Neural-network predictions for known or invented materials (not simulated directly).

CsTh2P3 (space group #164) by ML-r²SCAN -> cohesive energy 5.12 eV/atom
Ba6Sr12La2Bi3As9 (space group R-3m) by ML-r2SCAN+rVV10 -> cohesive energy with spin-orbit coupling 3.66 eV/atom